# Estimates from a network trained on simulations for materials that may not exist (not simulated directly)

[ML-r²SCAN] orthorhombic Sr2Al3Ge4 (Cmce): minimum unscreened plasma energy over polarizations = 2.2 eV
[ML-r²SCAN] tetragonal Ba2Ga3Fe4Si (P-4m2): minimum unscreened plasma energy over polarizations = 1.4 eV
[ML-r²SCAN] ThZn2Si2 (I4/mmm): minimum unscreened plasma energy over polarizations = 4.1 eV
[ML-r²SCAN] triclinic Sr2Al12GaGePt8Rh (P1): minimum unscreened plasma energy over polarizations = 2.6 eV